# Estimates from a network trained on simulations for real and hypothetical materials (not calculations)

PbMoO4 [I41/a, No. 88]
functional: ML-HSE06
ε_inf: 4.64

Cd0.8125Hg0.1875Te/Mg0.5Cd0.5Te heterostructure grown on CdTe(001)
functional: ML-HSE06 + SOC
remark: this method failed a lab check
VBO (Hg0.1875Cd0.8125Te relative to Cd0.5Mg0.5Te): 0.42 eV

AuSn on AlGaN2(000-1)
functional: ML-r2SCAN with HSE06 band edges
remark: this method failed a lab check
Ec − EF at the interface: 2.27 eV

silicon-selenium glass (7 at.% Si and 93 at.% Se)
functional: ML-r2SCAN+rVV10
remark: a learned potential made the glass
ΔEf: -0.01 eV atom⁻¹

a-SiO2/a-HfO2 interface with Tl–Dy oxide interlayer (cation ratio 75:25)
functional: ML-r²SCAN
remark: a learned potential made the glass; this method failed a lab check; the HfO2 is largely crystalline
ΔVT: -0.998 V

BiSbO4 [Pnna, No. 52]
functional: ML-r2SCAN+U and HSE06
static relative permittivity: 21.4

CaNb5 (10-10) surface [P-3m1, No. 164]
functional: ML-r2SCAN+rVV10
electron work function: 3.18 eV

KNi4As2 (01-12) surface [R-3m, No. 166]
functional: ML-RPBE
energy of hydrogen adsorption with the revised Perdew–Burke–Ernzerhof (RPBE) functional: -0.28 eV

CsTlSr2Mg4W2O8(PO4)4 [R3, No. 146]
functional: ML-r²SCAN
incompressibility: 73 GPa

Y3Ti2Ge6Pd2 [Cmcm, No. 63]
functional: ML-r²SCAN
remark: without LO-TO splitting
highest optical phonon frequency at Γ: 289 cm^-1

BeInAsTe [R3m, No. 160], neutral point defect V(Te), Te-rich
functional: ML-r2SCAN+rVV10
E_f: 2.63 eV

CdS2O6F2 (2-1-13) surface [R-3, No. 148]
functional: ML-r²SCAN
E_surf: 0.19 J/m^2

La-Sr-O glass (cation ratio La:Sr = 53:47)
functional: ML-r2SCAN with HSE06's shift
remark: a learned potential made the glass; this method failed a lab check
estimated optical band gap Eg from the Tauc plot: 4.33 eV

C2/m Ni3Sn4(100) on I4/mmm Ba2ZnN2(001)
functional: ML-r2SCAN+rVV10 with HSE06 band edges
remark: this method failed a lab check
Ec − EF at the interface: 0.44 eV

L21 Co2FeAl(100) on an orthorhombic RuP2(101) substrate
functional: ML-r2SCAN+rVV10 with HSE06 band edges
remark: this method failed a lab check
Ec − EF at the interface: 0.41 eV

non-crystalline zirconium-yttrium-tantalum (46 at.% Zr, 41 at.% Y and 13 at.% Ta)
functional: ML-r²SCAN
remark: a learned potential made the glass
ΔEf: 0.21 eV atom⁻¹